Surrogate-model predictions for real and hypothetical materials (not simulated directly):

crystal & symmetry & method & Im ε$_{inter}$ at ħω = 5 eV \\
\hline
Ti$_3$Nb$_3$Ga$_4$Au$_4$ & C2/m & ML-r²SCAN & 10.6 \\